Values estimated by a neural network for possibly hypothetical materials

ML-r2SCAN+rVV10 with HSE06 band edges predicts that a missing Ag atom (V_Ag) in triclinic Ag5Au3S4 [#1] (at the defect's most favorable μ limit) (remark: further charges may be stable) has a formation energy with Fermi level in mid gap of 0.14 eV.
ML-hybrid DFT (HSE06) gives Cl on the S site (Cl_S) in cubic IrPS [#198] (remark: further charges may be stable) a transition level above valence band (0/-1) of 2.57 eV.